Within ML-r²SCAN+rVV10, Ta3Ru5W2S20 in Pnma is found to have a plasma frequency ωp of 0.87 eV.
La4IrAsSe2 in P2/m was studied in ML-r²SCAN+rVV10, where its plasma frequency ωp equals 2.36 eV.
Within ML-DFT-r2SCAN, UCo2 in P63/mmc is found to have a plasma frequency ωp of 2.34 eV.
Within ML-DFT-r2SCAN, Zn6Ga in R-3 is found to have a plasma frequency ωp of 8.31 eV.